CoZnCa10O12 (space group P21, no. 4) by ML-r²SCAN => distance to the next conduction band of its spin 0.1 eV
VZrCsF7 (space group Cmcm, no. 63) by ML-r²SCAN+U => distance to the next conduction band of its spin 0.0 eV